| crystal | method | remark | result |
|---|---|---|---|
| In0.5Ga0.5As/In0.1875Al0.8125As0.125Sb0.875 on InP(001) | ML-HSE06 with spin–orbit coupling | this method failed a lab check | band offset VBM(In0.5Ga0.5As) − VBM(In0.1875Al0.8125As0.125Sb0.875) -0.48 eV |
| Al0.625Ga0.375As0.5Sb0.5/MgTe0.25S0.75 heterojunction, strained to InP (001) | ML-HSE06 with spin–orbit coupling | this method failed a lab check | band offset VBM(Al0.625Ga0.375As0.5Sb0.5) − VBM(MgS0.75Te0.25) 1.57 eV |
| Al0.4375Ga0.5625As0.5Sb0.5/Hg0.6875Mg0.3125S0.375Se0.625 heterojunction, strained to Si0.3125Ge0.6875 (001) | ML-HSE06 with spin–orbit coupling | this method failed a lab check | band offset VBM(Al0.4375Ga0.5625As0.5Sb0.5) − VBM(Hg0.6875Mg0.3125S0.375Se0.625) 0.95 eV |
| In0.875Ga0.125As0.25P0.75/Hg0.1875Zn0.8125Se0.625Te0.375 heterojunction, strained to GaAs (001) | ML-HSE06 with spin–orbit coupling | this method failed a lab check | band offset VBM(In0.875Ga0.125As0.25P0.75) − VBM(Hg0.1875Zn0.8125Se0.625Te0.375) -0.10 eV |
| In0.125Ga0.875As0.4375P0.5625/In0.0625Al0.8125Ga0.125As heterojunction, strained to GaAs (001) | ML-HSE06 with spin–orbit coupling | this method failed a lab check | band offset VBM(In0.125Ga0.875As0.4375P0.5625) − VBM(In0.0625Al0.8125Ga0.125As) 0.23 eV |
| Al0.625Ga0.375As/Al0.75Ga0.25As0.8125P0.1875 on GaAs(110) | ML-HSE06 with spin–orbit coupling | this method failed a lab check | band offset VBM(Al0.625Ga0.375As) − VBM(Al0.75Ga0.25As0.8125P0.1875) 0.15 eV |
| Ga0.3125In0.6875As/In0.6875Al0.3125As0.875Sb0.125 heterojunction, strained to InP (001) | ML-HSE06 with spin–orbit coupling | this method failed a lab check | band offset VBM(In0.6875Ga0.3125As) − VBM(In0.6875Al0.3125As0.875Sb0.125) -0.05 eV |
| In0.875Al0.125P/GaAs on GaAs(110) | ML-HSE06 with spin–orbit coupling | this method failed a lab check | band offset VBM(In0.875Al0.125P) − VBM(GaAs) -0.34 eV |
| In0.3125Al0.375Ga0.3125As0.25Sb0.75/GaSb0.5As0.5 heterojunction, strained to InP (001) | ML-HSE06 with spin–orbit coupling | this method failed a lab check | band offset VBM(In0.3125Al0.375Ga0.3125As0.25Sb0.75) − VBM(GaAs0.5Sb0.5) 0.21 eV |
| In0.6875Ga0.3125As/Zn0.1875Mg0.8125S0.3125Se0.6875 on InP(001) | ML-HSE06 with spin–orbit coupling | this method failed a lab check | band offset VBM(In0.6875Ga0.3125As) − VBM(Zn0.1875Mg0.8125S0.3125Se0.6875) 1.73 eV |
| In0.4375Al0.5Ga0.0625P/Al0.75In0.25P heterojunction, strained to Al0.1875Ga0.8125P (001) | ML-HSE06 with spin–orbit coupling | this method failed a lab check | band offset VBM(In0.4375Al0.5Ga0.0625P) − VBM(In0.25Al0.75P) 0.17 eV |
| Al0.8125In0.1875P/AlAs heterojunction, strained to GaAs (001) | ML-HSE06 with spin–orbit coupling | this method failed a lab check | band offset VBM(In0.1875Al0.8125P) − VBM(AlAs) -0.30 eV |
| InP0.6875As0.3125/MgSe heterojunction, strained to InP (001) | ML-HSE06 with spin–orbit coupling | this method failed a lab check | band offset VBM(InAs0.3125P0.6875) − VBM(MgSe) 1.57 eV |
| Cd0.5Hg0.5S/AlAs heterojunction, strained to InP (001) | ML-HSE06 with spin–orbit coupling | this method failed a lab check | band offset VBM(Hg0.5Cd0.5S) − VBM(AlAs) -0.61 eV |
| Zn0.9375Mg0.0625S0.6875Te0.3125/Ge0.5Si0.5 heterojunction, strained to Ge (110) | ML-HSE06 with spin–orbit coupling | this method failed a lab check | band offset VBM(Zn0.9375Mg0.0625S0.6875Te0.3125) − VBM(Si0.5Ge0.5) -0.93 eV |
| AlAs0.6875Sb0.3125/GaAs0.875Sb0.125 on GaAs(110) | ML-HSE06 with spin–orbit coupling | this method failed a lab check | band offset VBM(AlAs0.6875Sb0.3125) − VBM(GaAs0.875Sb0.125) -0.18 eV |